These calculated values have been blurred a little, so none is exact

crystal	symmetry	case	theory	remark	result
wurtzite ZnO	-	N on O's site next to S on O's site	approximate HSE06	N_O–S_O can rearrange into a lower defect	energy of the 0/-1 transition above the valence band top 2.26 eV
4H-SiC	-	nitrogen interstitial	approximate HSE06	N_i can rearrange into a lower defect	ε(0/-1) referenced to the valence band edge 1.6 eV
monoclinic HfO2	P21/c	F on O's site next to La on Hf's site	approximate HSE06	-	+1/0 ionization level above the VBM 0.73 eV
monoclinic ZrO2	-	Ca-on-Zr substitution directly beside substitutional Sc on the Zr site	approximate HSE06	the host may rearrange around Ca_Zr–Sc_Zr(-1)	-1/-3 thermodynamic level (from VBM) 1.1 eV
rock-salt MgO	-	single Na atom replacing Mg directly beside the Na-on-Mg substitution	approximate HSE06	-	ε(-1/-2) − E_V 1.27 eV
rutile GeO2	-	complex of substitutional F on the O site and N at a site normally held by O at nearest-neighbour separation	approximate HSE06	F_O–N_O(+4) may not be converged	(+4/+1) level measured from the valence band maximum 0.6 eV
α-Al2O3	-	Ga in place of one Al atom next to the Al vacancy	approximate HSE06	Ga_Al–v_Al can rearrange into a lower defect	position of the -1/-2 level above the VBM 1.14 eV
zinc-blende GaAs	-	O on the As site	approximate HSE06	the host may rearrange around O_As(-1)	+1/-1 charge-state transition energy above the VBM 1.28 eV